Crystal  Space group  Case  Method  Remark  Result
rubidium tellurite (Rb₂TeO₃)  P3̄  -  ML-DFT (r2SCAN)  -  mean electron mass 1.28 m_e
amorphous Al43Ta35C22 at 2.756 g/cm³  -  -  ML-r2SCAN+rVV10  a learned potential made the glass  formation energy 0.04 eV/atom
manganese (Mn)  P6₃/mmc  dilute Al dopant  ML-DFT (r2SCAN)  -  heat of solution from its element -0.70 eV
yttrium indium oxide (YInO₃)  Ibca  -  ML-PBE0  -  static permittivity 11.9
1L-SnSe₂ on a Sb(011̄2) electrode  -  -  ML-r2SCAN+rVV10 with HSE06 band edges  this method failed a lab check  electron barrier 0.13 eV
(116)-oriented CeFe₂Si₂ surface  I4/mmm  -  an ML model of the study of adsorption in HSE06 (starting from r2SCAN's structures)  -  adsorption energy of CO by HSE06 -1.72 eV
P2₁/m V₂O₅(001)/P6₃/mmc Ru(101̄0)  -  -  ML-r2SCAN+rVV10  this method failed a lab check  work of separation 1.94 J/m²
GeAsSeS glass (atomic ratio Ge:As:Se:S = 30:25:24:21)  -  -  ML-hybrid DFT (HSE06)  a learned potential made the glass  estimated gap without tail states 1.99 eV